Crystal	Method	Remark	Ideal work of separation [J m⁻²]
cubic Au(111) deposited on cubic ScPt(110)	ML-r²SCAN+rVV10	this method failed a lab check	2.73
hexagonal Ti₂AlC(0001) deposited on monoclinic CuAl(001)	ML-r²SCAN+rVV10	this method failed a lab check	3.91
tetragonal Ga₂AsP(001) [zincblende (100)] deposited on orthorhombic SrZnF₄(010)	ML-r²SCAN+rVV10	this method failed a lab check	0.56
tetragonal Gd₂BiO₂(001) deposited on tetragonal SnO₂(101), fit 3	ML-r²SCAN+rVV10	this method failed a lab check	3.74